Surrogate-model predictions

cubic BN, interstitial Au atoms carrying total charge 0 by ML-HSE06 -> migration barrier 1.25 eV
BAs, mobile interstitial Au, q = -1, zinc-blende by estimated HSE06 -> hopping barrier for long-range diffusion 1.31 eV
ZnTe (F-43m), Fe migration by the interstitial mechanism, zinc-blende, charge 0 by ML-predicted r2SCAN -> migration energy 0.53 eV
MgO, +1 state of mobile interstitial Fe, rock-salt by ML-r2SCAN -> migration enthalpy 0.29 eV
ZnS (F-43m), Pd migration by the interstitial mechanism, zinc-blende, charge +2 by surrogate r2SCAN -> kinetic barrier to long-range diffusion 0.69 eV
bulk 2H-WS2, Sc on interstitial sites [+3] by ML-estimated HSE06 -> diffusion barrier 1.26 eV
MoS2 (P63/mmc), H interstitial in the +1 charge state, bulk 2H by estimated HSE06 -> migration barrier 0.4 eV
ZrSiO4, As on interstitial sites [-1], zircon-type by ML-estimated HSE06 -> diffusion barrier 0.67 eV
tetragonal ZrO2, +3 state of Lu interstitial by surrogate r2SCAN -> activation energy for migration 2.3 eV
β-Si3N4, Zr_int(+4) by surrogate HSE06 -> kinetic barrier to long-range diffusion 0.79 eV
TiO2, Ni_i in charge state 0, anatase by estimated r2SCAN -> rate-limiting migration barrier 0.65 eV
Cu2O (Pn-3m), S(i) [-2], cuprite by estimated r2SCAN -> migration barrier 0.38 eV
Al2O3 (R-3c), W migration by the vacancy mechanism, corundum, on Al's site, paired with a vacancy of Al, charge -2 by surrogate r2SCAN -> migration energy 2.97 eV
β-Ga2O3, interstitial He [+2] by ML-HSE06 -> diffusion barrier 0.76 eV
3C-SiC, vacancy-assisted Cr on C sites (with V_C) in charge state +1 by estimated r2SCAN -> migration energy 6.02 eV
Y2O3, Hf_i carrying total charge 0, bixbyite by ML-estimated r2SCAN -> migration barrier 1.79 eV